Surrogate-model predictions for materials that may not exist.

When Tl vacancy diffusion in Tl<sub>3</sub>Sr (Pm-3m, no. 221) (path: the easiest) is calculated with ML-r²SCAN on a learned potential's paths, the migration barrier is 0.34 eV.
We ran ML-r2SCAN on VMg<sub>2</sub>Ca<sub>3</sub>NaO<sub>8</sub> (Cmcm, no. 63) (T/K = 300) and found that its isotopically pure lattice thermal conductivity is 4.5 W/(m K).
When a-HfO<sub>2</sub> covered by Nb<sub>3</sub>Sb, with 7 O/nm² at the interface is calculated with ML-r2SCAN (remark: a learned potential made the glass; this method failed a lab check), the effective work function is 4.29 eV.
We ran ML-r²SCAN+rVV10, from the Fermi surface on Cs10AlO5 (Pnnm) and found that its mean plasma frequency is 1.27 eV.